La3Y2Zr3Sc5Pt2 (P31m, trigonal)
functional: ML-DFT (r2SCAN)
interband ε2 (1.25 eV): 33.1

Sc2HfCo3 (Cmmm, orthorhombic)
functional: ML-DFT (r2SCAN)
interband ε2 (1.25 eV): 9.2

NiPd2Pt (C2/m, monoclinic)
functional: ML-DFT (r2SCAN)
interband ε2 (1.25 eV): 39.1

LiAu2Si (Pnma, orthorhombic)
functional: ML-DFT (r2SCAN)
interband ε2 (1.25 eV): 25.9

Zn3Ni2FeBi3 (P2, monoclinic)
functional: ML-DFT (r2SCAN)
interband ε2 (1.25 eV): 39.6

ScNbMo2 (Fm-3m, cubic)
functional: ML-DFT (r2SCAN)
interband ε2 (1.25 eV): 30.6

Ho6CeP2S3 (C2/m)
functional: ML-DFT (r2SCAN)
interband ε2 (1.25 eV): 14.6

Y4PdAl2 (R-3m, rhombohedral)
functional: ML-DFT (r2SCAN)
interband ε2 (1.25 eV): 25.7

SrMg6Pb2 (P4/mmm, tetragonal)
functional: ML-DFT (r2SCAN)
interband ε2 (1.25 eV): 34.8

SrMg2In2 (I4/mmm, tetragonal)
functional: ML-DFT (r2SCAN)
interband ε2 (1.25 eV): 18.1

Sr2Pt6ZrB (R-3m)
functional: ML-DFT (r2SCAN)
interband ε2 (1.25 eV): 24.2

Cu2AgPt2 (Fddd, orthorhombic)
functional: ML-DFT (r2SCAN)
interband ε2 (1.25 eV): 32.8

Ba2CaGa2 (R-3m, rhombohedral)
functional: ML-DFT (r2SCAN)
interband ε2 (1.25 eV): 18.8

Rh3Al (Pm-3m, cubic)
functional: ML-DFT (r2SCAN)
interband ε2 (1.25 eV): 54.4

Y2LuMg2Ag8 (P4/mbm, tetragonal)
functional: ML-DFT (r2SCAN)
interband ε2 (1.25 eV): 17.9

Ta3Ge (P4/mmm, tetragonal)
functional: ML-DFT (r2SCAN)
interband ε2 (1.25 eV): 33.6